A fitted model's guesses for real and hypothetical materials (not first-principles results).

* Zr6NiP2 (P-62m): ML-r2SCAN meta-GGA plasma frequency 3.15 eV
* I-42d ZnSnP2(100) on I-42d ZnSiAs2(110): ML-r2SCAN+rVV10 (remark: this method failed a lab check) work of separation 0.99 J/m²
* amorphous Ba40Ta39Ti21 oxide: ML-r2SCAN+rVV10 (remark: a learned potential made the glass) density 6.08 g/cm³
* ScAu/AlGaAs2(110) stack: ML-r2SCAN meta-GGA interface energy 0.05 J/m²